Estimates, from a fitted model

Columns: ML-estimated band-gap energy [eV]; ML-estimated Debye temperature [kelvin]; ML-estimated bulk modulus [GPa]
AgYSiO0.32S3.68: 3.04, 283, 58
Nd2Si1.84Ge0.16O7: 6.26, 476, 135
K2PdBr1.86Cl2.14: 1.74, 167, 13.9
LiI0.28Br0.72 [Fm-3m]: 6.45, 229, 23.9
Mg2P2PdSe6: 1.77, 208, 35.7
K1.4Rb0.6Na2SnSe4: 2.17, 164, 17.2
In3AsS3: 1.66, 207, 34.3
Na1.96Cs0.04S: 2.53, 348, 30.2
Gd0.7Sc0.3HO2: 5.66, 419, 109
La0.16In1.84O3: 3.70, 415, 173
CdTe0.96Se0.04: 1.45, 160, 41.5
La4FeAl0.08Sb1.92S10: 1.05, 259, 57
Br3C3H6NOSn: 3.10, 170, 10.8
In0.05Sb7.95Pb9S21: 1.44, 186, 31.1
Ba3Bi5.9Sb0.1PbSe13: 0.52, 174, 39.4
ZnInTeAs: 1.07, 230, 53